The numbers that follow are not calculations or measurements: all are machine-learned estimates of what the specified method would give. Some random noise has been added.

Result for Cr_{Ge}-F_{i} in α-Ge, ML-estimated HSE level, binding energy for neutral defects (positive if bound): 1.5 eV.
Turning to the Pt_i defect at the interface between amorphous Y0.8Al0.2O1.5 and Si(001) (remark: an idealized interface; a learned potential made the glass), the ML-estimated r²SCAN segregation energy (energy change on moving the dopant from inside the semiconductor to its most stable interface site) amounts to about -0.68 eV.
System: the Tl(0001)/MoSi2(001) (molybdenum disilicide type) boundary decorated with 1/4 ML of Mg (remark: not checked against measurements); functional: ML-estimated r²SCAN; work of separation (relaxed, with the impurity staying on whichever surface gives the lower energy): 0.84 J m-2.
The entry for an extra N atom between lattice sites at the buried interface of Sb-covered Si(111) (remark: an idealized interface) records the ML-estimated r²SCAN best-site segregation energy (interface minus semiconductor interior) as -1.5 eV.
Property: relaxed interfacial work of separation; system: the Cu(111)/ZrO2-terminated BaZrO3(001) (cubic perovskite type) interface with 4.7 atoms of F per square nanometre (remark: this method failed a lab check: a work of adhesion's change between two substrates); ML-estimated r2SCAN+rVV10 value: 0.9 J m-2.
Next is diamond cubic Si (Fd-3m) containing interstitial Cu attached to the vacancy-centred Be4V cluster, where ML-estimated HSE puts the interstitial detachment energy (cost of moving the added interstitial far from the cluster, all species neutral) at 2.0 eV.
This section concerns the defect in diamond cubic Si (Fd-3m) made by adding Mo at an interstitial site to the dopant-decorated vacancy Zn3V, whose interstitial binding energy (relative to the existing neutral cluster and a distant neutral interstitial, positive if bound) in ML-estimated HSE is 2.6 eV.
ML-estimated HSE binding energy (positive if they attract) (between neutral defects) for Ba on Ge's site next to W on Ge's site in diamond-cubic Ge (Fd-3m): 1.94 eV.
Q: What is the ML-estimated r²SCAN segregation energy (dopant energy at the best interface site minus that inside the semiconductor) for a substitutional Be atom where TiB2 meets Si(111) (remark: an idealized interface)? A: -1.2 eV.
The ML-estimated r²SCAN value of the relaxed work of separation for TiAl(101) on ZrO2(210) (polar orthorhombic hafnia structure) with O at a dose of 4.3e14 cm^-2 where the two meet (remark: not checked against measurements) is 1.38 J m-2.
ML-estimated HSE predicts the binding energy of the added interstitial for the Al2V cluster in Ge (germanium) with Ru at an interstitial site attached (remark: all defects neutral) to be 3.2 eV.
What does ML-estimated HSE give for the complex binding energy (neutral defects, positive means attraction) of a pair made of a substitutional vanadium impurity at the germanium site and interstitial aluminum in zincblende GeSi (ordered alloy phase)? about 1.7 eV.
